Approximate values from a learned model for known or invented materials (not calculations).

formula	symmetry	case	method	remark	result
Cr	Im-3m	dilute Sc solute	ML-r²SCAN	-	heat of solution from its element 1.50 eV
(10-1)-oriented Ca1 Se2 surface	C2/c, monoclinic	-	ML-r²SCAN	-	ionization energy 5.14 eV
a-Hf$_{86}$C$_{14}$ (at.%, 2.153 g/cm3)	-	-	ML-r2SCAN+rVV10	a learned potential made the glass	formation energy -0.02 eV/atom
C2/m As2Te3(001) on R-3m AgScO2(0001)	-	-	ML-r2SCAN+rVV10 with HSE06 band edges	-	valence offset (film less substrate) 0.83 eV
Cd1 Cl6 Rh1 Tl1	P312, trigonal	-	ML-r2SCAN+rVV10	-	hole mass 2.20 m_e
(0001)-oriented Al9 Ca1 Y2 surface	R-3m, rhombohedral	-	ML-r²SCAN	-	surface energy 1.04 J/m²
single-layer PdSe$_{2}$/As(01-12) interface	-	-	ML-r2SCAN+rVV10	-	unrelaxed work of separation 0.35 J/m²
Al1 Ga2 N3	Imm2, orthorhombic	Mn$_\text{Ga}$ center	ML-HSE06	further charges may be stable	transition level above valence band (+1/0) 1.03 eV
ScPt$_{3}$/F-terminated diamond(110)	-	-	ML-r²SCAN	-	interface energy -3.25 J/m²
GaAs/CdS$_{1-x}$Te$_{x}$ (x = 0.25) heterojunction, pseudomorphic on Ge(110)	-	-	ML-HSE06+SOC	this method failed a lab check	electron barrier from the first layer into the second -0.45 eV
GaAs$_{1-x}$Sb$_{x}$ (x = 0.9375)/In$_{x}$Al$_{1-x}$Sb (x = 0.25) heterojunction, pseudomorphic on GaAs$_{0.4375}$Sb$_{0.5625}$(110)	-	-	ML-HSE06+SOC	this method failed a lab check	hole barrier from the first layer into the second 0.15 eV
Cd4 Ge1 O16 V4	C2/m, monoclinic	-	ML-HSE06 with spin-orbit coupling where it matters, over all directions	-	electron effective mass 3.5 electron masses